Surrogate-model predictions

Compound & Functional & Remark & W_sep [J m⁻²] \\
\hline
niobium (110) in contact with beryllium aluminate (100) (olivine type) & ML-estimated r²SCAN+rVV10 & this method failed a lab check: a work of adhesion's change between two substrates & 2 \\
gold (111) in contact with sodium chloride (110) (rock salt type) & ML-estimated r²SCAN+rVV10 & this method failed a lab check: a work of adhesion's change between two substrates & 0.5 \\
AlTi4N3 (0001)/t-HfO2 (100) interface & ML-estimated r²SCAN+rVV10 & this method failed a lab check: work of separation & 2.5 \\
NaScO2 (0001)/rhombohedral molybdenum disulfide (0001) interface & ML-estimated r²SCAN+rVV10 & - & 0.4 \\
Im-3m Mo(110) on I-42d ZnGeAs2(110) & ML-estimated r²SCAN+rVV10 & this method failed a lab check: work of separation & 2.9 \\
Fd-3m LaMg2(100) on I41md NbAs(001) & ML-estimated r²SCAN+rVV10 & - & 2.8 \\
LaMg (110)/yttrium platinum antimonide (110) interface & ML-estimated r²SCAN+rVV10 & this method failed a lab check: work of separation & 1.9 \\
Nb3B2 (100)/copper cadmium germanium sulfide (110) interface & ML-estimated r²SCAN+rVV10 & this method failed a lab check: work of separation & 2.7 \\
VIr3 (111)/AlTi4N3 (0001) interface & ML-estimated r²SCAN+rVV10 & - & 6 \\
hafnium diboride (0001)/dinickel boride (110) interface & ML-estimated r²SCAN+rVV10 & - & 5.3 \\
lanthanum lutetium oxide (001)/barium stannate (110) interface & ML-estimated r²SCAN+rVV10 & - & 3 \\
P63/m Nb3Se4(10-10) on I4/mmm TiGa3(112) & ML-estimated r²SCAN+rVV10 & - & 1.6 \\
iridium (001) in contact with hafnium germanate (112) (scheelite type) & ML-estimated r²SCAN+rVV10 & this method failed a lab check: a work of adhesion's change between two substrates & 2.1 \\
sodium fluoride (100)/radium fluoride (111) interface & ML-estimated r²SCAN+rVV10 & - & 0.7 \\
tin monosulfide (100)/ScNiBi (110) interface & ML-estimated r²SCAN+rVV10 & - & 1 \\
copper (111)/dicalcium silicide (100) interface & ML-estimated r²SCAN+rVV10 & this method failed a lab check: work of separation & 1.4 \\
Ta2Ni (110)/zirconium (0001) interface & ML-estimated r²SCAN+rVV10 & - & 4.6 \\
silver(III) oxide (010)/zinc metatitanate (10-14) interface & ML-estimated r²SCAN+rVV10 & - & 1.4 \\
SrCaGe (100)/cubic gallium nitride (110) interface & ML-estimated r²SCAN+rVV10 & - & 1.5 \\
nickel arsenide (10-10)/copper (100) interface & ML-estimated r²SCAN+rVV10 & - & 2.2 \\
titanium diantimonide (101)/titanium monoselenide (10-10) interface & ML-estimated r²SCAN+rVV10 & - & 1.1 \\
SrSn2As2 (0001)/hexagonal zinc sulfide (10-10) [4H polytype] interface & ML-estimated r²SCAN+rVV10 & this method failed a lab check: work of separation & 0.4 \\
P4/mmm TiAl(110) on P63/mmc VP(10-10) & ML-estimated r²SCAN+rVV10 & - & 3.2 \\
P63/mmc Mg(0001) on P21212 Pd7Se4(010) & ML-estimated r²SCAN+rVV10 & - & 2.5 \\